Approximate values: calculated results with some random noise added.

If you need the metastable (+2/+1) charge transition level above the VBM for a defect pair of Al substituting for Si and a missing N atom in sinoite (Si2N2O) (remark: Al_Si–v_N(+2) can rearrange into a lower defect; Al_Si–v_N can rearrange into a lower defect), approximate HSE06 gives about 1.3 eV.
Density functional theory with approximate r2SCAN puts the relative energy of the most stable configuration found at 4.56 Å separation (q = -2, closest pair set to zero) for Ge on Zr's site next to Mg on Zr's site in monoclinic ZrO2 (P21/c) at 0.3 eV.
Note on a defect pair of Ge substituting for Al and a missing Al atom in corundum (Al2O3) (remark: Ge_Al–v_Al can rearrange into a lower defect): metastable (-2/-3) charge transition level above the VBM with approximate r2SCAN is 6.27 eV.
At the approximate r2SCAN level, the E_m (3D, upper bound) for interstitial Sb (Sb_i) diffusion in rhombohedral YOF (1- charge state) (remark: In r2SCAN the search met a form with two or more host atoms on other elements' sites, 1.8 eV under the path's top) is 2.46 eV.
Result for Zn replacing Ge or Si at the interface between Si0.5Ge0.5 and the Si(111) substrate (2D concentration of 1.95×10¹⁴ atoms per cm²) (remark: the alloy is an ordered stand-in), approximate HSE06 level, energy for Si-site substitution in the second Si0.5Ge0.5 atomic layer with respect to the main interfacial site: about -0.04 eV.
Density functional theory with approximate PBE0 puts the E_bind (Si_Hf (q = -1) + Si_Hf (q = -1) ⇌ (Si_Hf–Si_Hf) (q = -2), energy released on pairing) for Si on Hf's site next to Si on Hf's site in HfO2 (Pca21) at 1.39 eV.
The approximate r2SCAN value of the energy for Al-site substitution in the second AlN atomic layer with respect to the main interfacial site for Cd in place of Al or Ga at the interface of AlN on GaN(0001) (2.85×10¹⁴ per cm²) is -0.05 eV.
Within approximate r2SCAN, the relative energy of the most stable configuration found at 5.37 Å separation (q = +3, closest pair set to zero) for a defect pair of F substituting for O and a missing O atom in rhombohedral perovskite LaAlO3 comes to about -0.08 eV.
Estimated ΔE_v (AlAs relative to Al2O3) for cubic AlAs (100) on monoclinic Al2O3 (100) (approximate r2SCAN+rVV10 with HSE06 band edges): 4.2 eV.
